compound  symmetry  method  shear modulus [GPa]
MnC6O4N6H4  P2_1/c  ML-r2SCAN+rVV10  10